Surrogate-model predictions for possibly hypothetical materials (not calculations):

| crystal | space group | method | interband ε2 (1.5 eV) |
|---|---|---|---|
| La2RhRu | P2 | ML-DFT (r2SCAN) | 30.8 |